# ML estimates for possibly hypothetical materials (not calculations)

formula & symmetry & theory & reflectance below the gap \\
\hline
AgCaF4 & C2/m & ML-r2SCAN and HSE06 & 0.055 \\